I41md TaAs(101) on P212121 Ag2GeO3(011)
functional: ML-r2SCAN+rVV10
remark: this method failed a lab check
work of separation W_sep: 2.55 J/m^2

Dy4Ir2LiRh3Si5 (Immm, orthorhombic)
functional: ML-r²SCAN
plasma frequency ω_p: 2.86 eV

Ga4LaMn3O12 (Im-3, cubic)
functional: ML-r²SCAN
shear modulus G: 110 GPa

film of WRh3 on aluminum nitride (000-1)
functional: ML-r²SCAN
areal energy density of the interface: 2.35 J/m^2

Ga3InO6 (P-1, triclinic), silver incorporated on the gallium sublattice, in the growth that favours it most
functional: ML-r2SCAN with HSE06 band edges
remark: further charges may be stable
energy of defect formation with the Fermi level at the gap centre: 3.02 eV

Sb4Ta5 (I4/m, tetragonal)
functional: ML-r2SCAN, quasi-harmonic to first order
mean linear thermal expansion coefficient at 300 K from r2SCAN: 8.3 ppm/°C

RbBaScMoO6 (F-43m)
functional: ML-DD-RSH-CAM with spin-orbit coupling
estimated band gap E_g: 3.90 eV

F48P16Pd3Sr (F-43m, cubic)
functional: ML-r2SCAN+rVV10
incompressibility: 16.6 GPa

AsBe6GaP5Y (P1, triclinic)
functional: ML-DD-r2SCANH with spin-orbit coupling
estimated band gap E_g: 1.10 eV

BO3Y (R-3c, rhombohedral), vacant oxygen site
functional: ML-r2SCAN with HSE06 band edges
remark: further charges may be stable
(+/0) level relative to the valence band maximum: 3.62 eV

B4CeO12V3 (R32, rhombohedral)
functional: ML-r2SCAN+U
incompressibility: 180 GPa

F5FrH4 (I4_1/a, tetragonal)
functional: ML-r²SCAN
valence-band hole effective mass: 18.9 m0

C7H10Ti2O (Pca2_1, orthorhombic)
functional: ML-r2SCAN+rVV10
conduction-band effective mass: 8.7 m0

B2C2Mg (Cmce, orthorhombic), at 300 K
functional: ML-r²SCAN
lattice thermal conductivity κ_l in the absence of isotopic disorder: 31.6 W/m·K

amorphous Ti50Zr24Nb15Sr11 oxide
functional: ML-r2SCAN with HSE06's shift
remark: a learned potential made the glass; this method failed a lab check
estimated Tauc optical gap: 4.23 eV

film of NbPtSi on silicon(110)
functional: ML-r2SCAN with HSE06 band edges
remark: this method failed a lab check
φ_Bn: 0.60 eV

O6Sc3Sn (R-3, rhombohedral), neutral vacant scandium site, Sc-rich
functional: ML-r²SCAN
E_f: 6.60 eV

Ge (Fd-3m), As on Ge's site
functional: ML-r2SCAN with HSE06 band edges
remark: further charges may be stable
(+/0) level relative to the valence band maximum: 0.87 eV

AlInS3(11-20) surface (P6_1, hexagonal)
functional: ML-r2SCAN+rVV10
ionization potential (IP): 6.43 eV

hexagonal boron nitride (0001) on a Ba2ZnSb2(010) substrate, lattice match 2
functional: ML-r2SCAN+rVV10
remark: this method failed a lab check
work of separation W_sep: 0.32 J/m^2

Bi2MnY6 (P-62m, hexagonal)
functional: ML-r²SCAN
plasma frequency ω_p: 1.56 eV

NaSb(NO4)2 (R-3)
functional: ML-r2SCAN+rVV10
ΔH_f: -0.96 eV atom⁻¹

LaO3Sc (P2, monoclinic)
functional: ML-HSE06
electronic contribution to the dielectric constant: 4.28

double-layer Li3ZrO3(OH)
functional: ML-r2SCAN+rVV10
remark: this method failed a lab check
ideal work of separation: 0.456 J/m^2